Estimates from a network trained on simulations (not calculations):

With an ML model of a dielectric-dependent hybrid with spin–orbit coupling, we obtain for PbHfO3/BiSc0.25In0.75O3 on SrTiO3(001) (remark: this method failed a lab check) a VBO (PbHfO3 relative to BiSc0.25In0.75O3) of -0.01 eV.